Formula, Symmetry, Case, Method, Result
Ti2TaGaN2, P63/mmc, -, ML-r2SCAN, permittivity at 633 nm (ε2) 27.3
YbScO3, R-3c, neutral V(O), ML-r2SCAN, change of the net moment by a vacancy 0.046 μB
TiAl (101) deposited on TiO2-terminated cubic perovskite-type BaTiO3 (001), -, -, ML-r²SCAN+rVV10, spacing 1.51 Å
ZnMnCrCo4, Imma, -, ML-r2SCAN, vibrational free energy (298 K) -1 meV/atom
Ag2SnTe3, Cc, at 300 K, ML-r²SCAN+rVV10, isochoric heat capacity 1.22 MJ/(m³ K)
Zn18Si4MoRh16, P-1, -, ML-r2SCAN, resistivity times mean free path along worst axis 40.8 ×10⁻¹⁶ Ω m²
BaNb2AlBi3O12, P-1, -, ML-r2SCAN, hole Frohlich coupling 5.2
strontium yttrate, Cmcm, -, ML-r2SCAN, widest phonon gap 4 cm-1
HfMgTa6Ru2Pt8, Cmcm, -, ML-r2SCAN, cohesive energy with spin-orbit coupling 6.67 eV/atom
BaAu2SiTe4, I222, -, ML-r²SCAN+rVV10, widest phonon gap 131 cm-1
TaMgAl, P63/mmc, -, ML-r2SCAN, absorption of a small sphere in water (400 to 700 nm) 12.6 μm²/μm³
nickel(II) molybdate, P6322, -, ML-r²SCAN+U, elastic constant (C12) 97 GPa